Surrogate-model predictions

[surrogate r²SCAN+rVV10] rhombohedral NiS (11-20)/orthorhombic Nb2B3 (010) stack: work of interfacial separation = 3.31 J/m2
[surrogate r²SCAN+rVV10] orthorhombic Nb2C (100)/MoSi2-type OsAl2 (001) stack (remark: this method failed a lab check: work of separation): work of interfacial separation = 3.87 J/m2
[surrogate r²SCAN+rVV10] tetragonal Mo5Ge3 (100)/rhombohedral Al2O3 (01-12) stack (remark: this method failed a lab check: work of separation): work of interfacial separation = 1.45 J/m2
[surrogate r²SCAN+rVV10] cubic Sc3InN (110)/tetragonal TaMoN (001) stack: work of interfacial separation = 1.77 J/m2